Estimated by a model fitted to DFT

{"compound": "Na(110) (Im-3m)/SrCN2(11-20) (R-3m) interface", "method": "ML-predicted r²SCAN+rVV10", "remark": "this method failed a lab check: work of separation", "work of interfacial separation [J/m2]": 0.5}
{"compound": "HfB12(110) (Fm-3m)/ThIr5(10-10) (P6/mmm) interface", "method": "ML-predicted r²SCAN+rVV10", "work of interfacial separation [J/m2]": 4.2}
{"compound": "LaPt2(110) (Fd-3m)/Ti2GaN(0001) (P63/mmc) interface", "method": "ML-predicted r²SCAN+rVV10", "work of interfacial separation [J/m2]": 4.1}
{"compound": "Fm-3m LuS(100) on R-3m SrCN2(11-20)", "method": "ML-predicted r²SCAN+rVV10", "remark": "this method failed a lab check: work of separation", "work of interfacial separation [J/m2]": 0.9}
{"compound": "ThN(111) (Fm-3m)/NiSi(111) (Pnma) interface", "method": "ML-predicted r²SCAN+rVV10", "work of interfacial separation [J/m2]": 3.9}
{"compound": "I4/mmm TiGa3(001) on P4/nmm CaHBr(001)", "method": "ML-predicted r²SCAN+rVV10", "remark": "this method failed a lab check: work of separation", "work of interfacial separation [J/m2]": 0.7}
{"compound": "TaB2(10-11) (P6/mmm)/Pt2Si(112) (I4/mmm) interface", "method": "ML-predicted r²SCAN+rVV10", "work of interfacial separation [J/m2]": 2.7}
{"compound": "P63/mmc Co(10-10) on Pm-3m MgAu(110)", "method": "ML-predicted r²SCAN+rVV10", "work of interfacial separation [J/m2]": 2.7}
{"compound": "P-3m1 PtS2(0001) on R-3m NaScO2(10-14)", "method": "ML-predicted r²SCAN+rVV10", "work of interfacial separation [J/m2]": 0.4}
{"compound": "BaTe2(100) (I4/mcm)/Ba4As2O(110) (I4/mmm) interface", "method": "ML-predicted r²SCAN+rVV10", "work of interfacial separation [J/m2]": 0.9}
{"compound": "Ce(111) on Mo5Si3(101) (W5Si3 structure)", "method": "ML-predicted r²SCAN+rVV10", "remark": "this method has passed no lab check, and failed one on pairs that react", "work of separation (WoS) [J/m2]": 3.4}
{"compound": "TmAu(111) (Pm-3m)/SnO2(101) (P42/mnm) interface", "method": "ML-predicted r²SCAN+rVV10", "remark": "this method failed a lab check: work of separation", "work of interfacial separation [J/m2]": 3.7}
{"compound": "NbRuSb(100) (F-43m)/Rb2CaH4(001) (I4/mmm) interface", "method": "ML-predicted r²SCAN+rVV10", "work of interfacial separation [J/m2]": 0.9}
{"compound": "YB2(10-11) (P6/mmm)/Cu3Al(001) (Pmmn) interface", "method": "ML-predicted r²SCAN+rVV10", "work of interfacial separation [J/m2]": 2.6}
{"compound": "V3Sn(100) (Pm-3n)/Ta4N5(001) (I4/m) interface", "method": "ML-predicted r²SCAN+rVV10", "work of interfacial separation [J/m2]": 3.2}
{"compound": "Imm2 Cu2GeTe3(101) on Fm-3m Ir(111)", "method": "ML-predicted r²SCAN+rVV10", "work of interfacial separation [J/m2]": 2.5}
{"compound": "Ti2N(111) (anti-rutile structure) covered by Fe(110)", "method": "ML-predicted r²SCAN+rVV10", "remark": "this method has passed no lab check, and failed one on pairs that react", "work of separation (WoS) [J/m2]": 3.6}
{"compound": "TiIr3(110) (Pm-3m)/NdPt2(110) (Fd-3m) interface", "method": "ML-predicted r²SCAN+rVV10", "work of interfacial separation [J/m2]": 4.6}
{"compound": "MoO2(101) (P42/mnm)/CuAlO2(11-20) (P63/mmc) interface", "method": "ML-predicted r²SCAN+rVV10", "remark": "this method failed a lab check: work of separation", "work of interfacial separation [J/m2]": 1.9}
{"compound": "BaS(100) (Fm-3m)/LiCl(100) (Fm-3m) interface", "method": "ML-predicted r²SCAN+rVV10", "work of interfacial separation [J/m2]": 0.3}
{"compound": "PtSe2(0001) (P-3m1)/MnO2(100) (P42/mnm) interface", "method": "ML-predicted r²SCAN+rVV10", "remark": "this method failed a lab check: work of separation", "work of interfacial separation [J/m2]": 0.4}
{"compound": "YbHg(110) (Pm-3m)/MoGe2(001) (Pnma) interface", "method": "ML-predicted r²SCAN+rVV10", "work of interfacial separation [J/m2]": 2.4}
{"compound": "MgBr2(0001) (P-3m1)/ThCu2P2(0001) (P-3m1) interface", "method": "ML-predicted r²SCAN+rVV10", "work of interfacial separation [J/m2]": 0.5}
{"compound": "ZrTe5(010) (Cmcm)/Ga4GeO8(001) (C2/m) interface", "method": "ML-predicted r²SCAN+rVV10", "remark": "this method failed a lab check: work of separation", "work of interfacial separation [J/m2]": 0.3}
{"compound": "Zr-ended ZrB2(0001) (aluminium diboride structure) covered by Co(0001)", "method": "ML-predicted r²SCAN+rVV10", "remark": "this method has passed no lab check, and failed one on pairs that react", "work of separation (WoS) [J/m2]": 4.8}
{"compound": "CuSe2(010) (Pnnm)/Mo2N(001) (I41/amd) interface", "method": "ML-predicted r²SCAN+rVV10", "work of interfacial separation [J/m2]": 2.2}
{"compound": "CoAl(100) (Pm-3m)/Gd3GaO6(110) (Cmc21) interface", "method": "ML-predicted r²SCAN+rVV10", "remark": "this method failed a lab check: work of separation", "work of interfacial separation [J/m2]": 2}
{"compound": "AlB2(10-12) (P6/mmm)/HoTe(100) (Fm-3m) interface", "method": "ML-predicted r²SCAN+rVV10", "work of interfacial separation [J/m2]": 1.7}
{"compound": "LaZn(110) (Pm-3m)/Pd7Se2(001) (P21/c) interface", "method": "ML-predicted r²SCAN+rVV10", "work of interfacial separation [J/m2]": 3.2}
{"compound": "Al(110) (Fm-3m)/BaSrTi2O6(100) (I4mm) [perovskite (110)] interface", "method": "ML-predicted r²SCAN+rVV10", "remark": "this method failed a lab check: work of separation", "work of interfacial separation [J/m2]": 1.7}
{"compound": "Al2O3(100) (C2/m)/MgGeP2(001) (I-42d) interface", "method": "ML-predicted r²SCAN+rVV10", "work of interfacial separation [J/m2]": 0.5}
{"compound": "SrS2(112) (I4/mcm)/AlInAs2(100) (P-4m2) [zincblende (110)] interface", "method": "ML-predicted r²SCAN+rVV10", "work of interfacial separation [J/m2]": 1.2}